These calculated values have been blurred a little, so none is exact.

Within the approximate DFT-r2SCAN approximation, the partitioning energy (bulk AlAs minus bulk GaAs) for Mn substituting for Al or Ga at the AlAs/GaAs(001) interface (2D concentration of 1.56×10¹⁴ atoms per cm²) takes the value 0.2 eV.
For sulfur occupying the arsenic site at the boundary between the In0.25Ga0.75As layer and the underlying GaAs(001) (2D concentration of 1.56×10¹⁴ atoms per cm²), we find the approximate DFT-r2SCAN partitioning energy (bulk In0.25Ga0.75As minus bulk GaAs) to be about -0.18 eV.
The approximate DFT-r2SCAN result for the partition energy ΔE (in Ge − in Si0.25Ge0.75) of substitutional Bi on Ge or Si sites at the Ge/Si0.25Ge0.75(001) interface (2D concentration of 1.59×10¹⁴ atoms per cm²) (remark: the alloy is an ordered stand-in) is about 0.1 eV.
Density functional theory with approximate DFT-r2SCAN puts the partitioning energy (bulk In0.25Ga0.75As minus bulk GaAs) for nitrogen occupying the arsenic site at the boundary between the In0.25Ga0.75As layer and the underlying GaAs(001) (2D concentration of 1.56×10¹⁴ atoms per cm²) at -0.13 eV.
Checked the approximate DFT-HSE06 partitioning energy (bulk In0.5Ga0.5As minus bulk InP) for F as an interstitial at the interface of In0.5Ga0.5As on InP(001) (1.43×10¹⁴ per cm²) and got about -0.04 eV.
Note on an interfacial P_Ge or P_Si defect in the Si0.5Ge0.5/Si(001) heterostructure (2D concentration of 1.69×10¹⁴ atoms per cm²) (remark: the alloy is an ordered stand-in): partitioning energy (bulk Si0.5Ge0.5 minus bulk Si) with approximate DFT-HSE06 is about 0.03 eV.
Checked the approximate DFT-HSE06 partitioning energy (bulk Si0.75Ge0.25 minus bulk Si) for an interfacial C_Ge or C_Si defect in the Si0.75Ge0.25/Si(110) heterostructure (2D concentration of 1.19×10¹⁴ atoms per cm²) (remark: the alloy is an ordered stand-in) and got about -0.12 eV.
